## crystalline Ti3WN4–amorphous HfO2 interface, interfacial oxygen 4.5 nm⁻²
ML-r²SCAN results
remark: a learned potential made the glass
unrelaxed interfacial separation energy per unit area: 4.63 J/m^2

## LiLuGe2O6 (C2/c), (110) surface
ML-r²SCAN+rVV10 results
valence band maximum below the vacuum level: 7.41 eV

## Sr2Pd2Ge (No. 15)
ML-r²SCAN results
modulus of rigidity: 23.9 GPa

## Ta3Co–amorphous ZrO2 interface
ML-r²SCAN results
remark: a learned potential made the glass; this method failed a lab check
EWF: 3.95 eV

## CaInGeH (No. 156)
ML-r²SCAN results
E_f: -0.46 eV/atom

## MgMn2(PO4)2F2 (No. 2)
ML-r²SCAN+U results
hole mass: 7.3 mₑ

## zirconium(IV) selenide (ZrSe2) (No. 164), niobium substitutional on zirconium
ML-r²SCAN+rVV10 with HSE06 band edges results
remark: further charges may be stable
(+1/0) donor level above the valence band: 0.48 eV

## amorphous In2O3-SiO2-Ga2O3 (molar ratio 53.3:36.1:10.7)
ML-r²SCAN results
remark: a learned potential made the glass
low-frequency dielectric constant: 12.6

## Hf2Ni on H-terminated diamond(001)
ML-r²SCAN results
energy per unit interface area: 2.07 J/m^2

## Y5Sc3Sb8 (R-3m)
ML-r²SCAN+rVV10 results
E_f: -1.28 eV/atom

## RbZr3Te2 (P4/nmm)
ML-r²SCAN results
bulk modulus: 38.2 GPa

## HfMn3SiTc3Te16 (No. 1)
ML-HSE results
predicted bandgap energy: 0.00 eV